Predictions of a model fitted to DFT for known or invented materials:

- Pt₂Zn (10-11) surface (space group P6₃/mmc): ML-r²SCAN E_surf 1.67 J/m2
- La6CuTe2O13Cl5 (space group P-1), (1-10) surface: ML-r2SCAN+rVV10 E_surf 0.68 J/m2
- SrPd₂Al₂ (115) surface (space group P4/nmm): ML-r²SCAN E_surf 1.04 J/m2
- AgAuO₂H₂ (011) surface (space group P1): ML-r2SCAN+rVV10 E_surf 0.56 J/m2
- CaS₃ (110) surface (space group Pm-3m): ML-GGA-PBEsol E_surf 0.28 J/m2
- Y₂GeO₂ (321) surface (space group I4/mmm): ML-r²SCAN E_surf 0.86 J/m2
- Ca₆PN₂ (20-3) surface (space group C2/m): ML-r²SCAN E_surf 0.59 J/m2
- Ti4Sc3 (space group P-1), (011) surface: ML-r²SCAN E_surf 1.57 J/m2
- La2Co3Al9 (space group Cmcm), (100) surface: ML-r²SCAN E_surf 1.45 J/m2
- La₂Si₂O₇ (001) surface (space group P-1): ML-r²SCAN E_surf 0.76 J/m2
- ScMg₃ (10-10) surface (space group P6₃/mmc): ML-r²SCAN E_surf 0.90 J/m2
- HfZrGe (010) surface (space group Ima2): ML-r²SCAN E_surf 2.13 J/m2
- SLi₂BaPt₂ (101) surface (space group P4/nmm): ML-r2SCAN+rVV10 E_surf 0.83 J/m2
- Yb₂Rh₂Pt (001) surface (space group C2/c): ML-r²SCAN E_surf 1.52 J/m2
- Sr₆As₃O (010) surface (space group Cmc2₁): ML-r2SCAN+rVV10 E_surf 0.54 J/m2
- Ca₂Cr₄P₂PdRu₃ (10-11) surface (space group R-3m): ML-GGA-PBEsol E_surf 1.70 J/m2